* Li14La21Co3Ru11 (space group P4/mmm): ML-r2SCAN imaginary part of the dielectric function at 633 nm 19.5
* Ca2Au3Ga (space group Pmm2): ML-r2SCAN imaginary part of the dielectric function at 633 nm 9.0
* Mg2Rh7Ca2 (space group Imm2): ML-r2SCAN imaginary part of the dielectric function at 633 nm 23.3
* Ru4AuGa5 (space group P4/mmm): ML-r2SCAN imaginary part of the dielectric function at 633 nm 11.6
* HfPtSn (space group P-62m): ML-r2SCAN imaginary part of the dielectric function at 633 nm 19.6
* MoCrPt6 (space group P-6m2): ML-r2SCAN imaginary part of the dielectric function at 633 nm 34.6
* Ti2MnAl5V2Ni18 (space group P4/mmm): ML-r2SCAN imaginary part of the dielectric function at 633 nm 30.8
* Zr2Al4NiAu (space group P3m1): ML-r2SCAN imaginary part of the dielectric function at 633 nm 21.8